Surrogate-model predictions

wurtzite gallium nitride (P6₃mc), Niᵢ–Gaᵢ complex / ML-predicted HSE06 hybrid DFT (remark: shallow levels aren't counted) / acceptor level (0/−) below E_c: 0.06 eV
alpha-alumina (R-3c), Mg_Al–Li_Al complex / ML-estimated HSE06 hybrid DFT / binding energy E_b (energy released on pairing) for Fermi level at the conduction band minimum: -0.99 eV
hexagonal La2O3 (P-3m1), S on O's site next to interstitial F / ML-HSE06 hybrid DFT (remark: shallow levels aren't counted) / transition level (+/−) above E_v: 2.45 eV
4H-silicon carbide (P6₃mc), Hᵢ–Se_Si complex / estimated HSE06 hybrid DFT / binding energy E_b (energy released on pairing) for (Se_Si-Hᵢ)⁻ from Se_Si⁰ + Hᵢ⁻: 0.54 eV
diamond cubic Si (Fd-3m), Ag on Si's site next to interstitial Si / ML-predicted HSE06 hybrid DFT (remark: shallow levels aren't counted) / acceptor level (0/−) above E_v: 1.04 eV
tantalum nitride (TaN) (P-6m2), vacancy-assisted diffusion of substitutional Al on N sites, WC-type / estimated r2SCAN meta-GGA / migration barrier: 5.03 eV
cubic indium oxide, Niᵢ–Te_O complex / ML-HSE06 hybrid DFT (remark: shallow levels aren't counted) / transition level (4+/2+) above E_v: 0.7 eV
GeO2 (P42/mnm), S migration by the vacancy mechanism, rutile, on O's site, paired with a vacancy of O, charge 0 / ML-predicted r2SCAN meta-GGA / migration barrier: 3.63 eV
cubic diamond (carbon), Liᵢ–Si_C complex / surrogate HSE06 hybrid DFT (remark: shallow levels aren't counted) / acceptor level (0/−) above E_v: 4.41 eV
Y3Al5O12 (Ia-3d), In migration by the interstitial mechanism, garnet, charge +3 / ML-estimated HSE06 hybrid DFT / migration barrier: 0.94 eV
germanium-I, Feᵢ–Te_Ge complex / estimated HSE06 hybrid DFT / binding energy E_b (energy released on pairing) for (Te_Ge-Feᵢ)⁺ from Te_Ge²⁺ + Feᵢ⁰ + e⁻: 0.17 eV
anatase titanium dioxide (I4₁/amd), Y_Ti–Hf_Ti complex / surrogate HSE06 hybrid DFT / binding energy E_b (energy released on pairing) for (Hf_Ti-Y_Ti)⁻ from Hf_Ti⁰ + Y_Ti⁻: -0.08 eV